Approximate values: calculated results with some random noise added.

With exchange and correlation described by approximate r²SCAN, the partition energy (inside Ge less inside Si) for the Ge/Si(001) heterojunction with Ga on an interfacial Ge or Si site (1.69×10¹⁴ per cm²) is about -0.7 eV.
If approximate HSE is used for Ge on Si's site next to a vacancy of O in alpha-quartz SiO2 (P3221) (remark: Ge_Si–v_O(+2) may not be converged), the resulting transition level above valence band (+2/0) is 2.13 eV.
Using approximate r²SCAN, we find that the energy relative to the main interface site (in place of Ga, in the interior of In0.25Ga0.75As) for Be replacing Ga or In at the interface of In0.25Ga0.75As grown on GaAs(001) (1.56×10¹⁴ per cm²) is about -0.02 eV.
The approximate HSE prediction for the binding energy (positive if they attract) (between neutral defects) of substitutional Cl on the O site paired with substitutional Al on the Zn site in wurtzite ZnO is -1.2 eV.
Going by approximate r²SCAN with HSE06 band edges, the hole barrier for TiRu deposited on β-Ga2O3(001) (remark: this method failed its lab check) should be 4.26 eV.
For substitutional Al on the Si site paired with substitutional Al on the Si site in 3C-SiC, the binding energy (positive if they attract) (Fermi level at the conduction band's bottom) at the approximate HSE level of theory is -0.06 eV.
The approximate r²SCAN (VASP, relaxed, cutoff ev: 450, datasets: semicore) data give the shift of the electron barrier for the P_Si defect at film site 12 of Si/a-Ti0.33Si0.67 interface sample 1 (coordination environment: 4 Ti, 4 Si) as about -0.03 eV.
For the transition level above valence band (+2/+1) of substitutional Zn on the Ga site paired with substitutional Cl on the O site in monoclinic Ga2O3, approximate PBE0 yields 0.75 eV.
Next is a MoxW1−xSe2 (x = 0.5)/CdI2 van der Waals heterostructure, where approximate r²SCAN+rVV10 with HSE06 band edges puts the electron barrier from the lower sheet into the upper at -0.19 eV.
If you need the partition energy (inside Ge less inside Si) for the Ge/Si(110) heterojunction with Sn on an interfacial Ge or Si site (1.59×10¹⁴ per cm²), approximate HSE gives about 0.1 eV.
